Estimated by a model fitted to DFT

* GaAs (F-43m), Fe in interstitial configuration in the +2 charge state, zinc-blende: ML-r2SCAN energy barrier for diffusion (excluding formation) 0.55 eV
* CdTe, vacancy-assisted Ge on Cd sites (with V_Cd) carrying total charge 0, zinc-blende: ML-estimated HSE06 energy barrier for diffusion (excluding formation) 1.81 eV
* YF3, diffusing Cu interstitials in the +2 charge state, orthorhombic: surrogate HSE06 migration barrier 1.46 eV
* monoclinic ZrO2, Cr in interstitial configuration in charge state +2: ML-predicted r2SCAN hopping barrier for long-range diffusion 2.62 eV
* LaAlO3 (R-3c), B migration by the interstitial mechanism, rhombohedral, charge +1: ML-estimated r2SCAN migration barrier 1.56 eV
* Pt (Fm-3m), F migration by the interstitial mechanism, fcc: estimated r2SCAN activation energy for migration 1 eV
* wurtzite BeO, F on O moving with a neighbouring V_O [+3]: ML-predicted HSE06 hopping barrier for long-range diffusion 2.78 eV
* 4H-SiC, Zr on C moving with a neighbouring V_C in the +1 charge state: surrogate r2SCAN rate-limiting migration barrier 5.62 eV
* fcc Ag, Mo_Ag + V_Ag complex: ML-r2SCAN migration energy 0.72 eV
* zinc-blende BAs, Cr(i)(+2): estimated r2SCAN migration barrier 2 eV
* hafnon, HfSiO4, mobile interstitial As with charge +5: estimated r2SCAN migration barrier 1.47 eV
* zinc-blende ZnS, vacancy-assisted Be on Zn sites (with V_Zn) carrying total charge -2: ML-r2SCAN activation energy for migration 1.54 eV
* HfZrO4 (Pc), B interstitial, q = +1, ordered ferroelectric: ML-HSE06 migration barrier 1.34 eV
* AlN (P63mc), Sb(i), q = +3, wurtzite: estimated r2SCAN migration barrier 2.03 eV
* TiO2 (I41/amd), +2 state of interstitial Ta, anatase: ML-predicted r2SCAN diffusion barrier 1.63 eV
* Sc2O3, 0 state of vacancy-assisted C on O sites (with V_O), bixbyite: ML-r2SCAN diffusion barrier 2 eV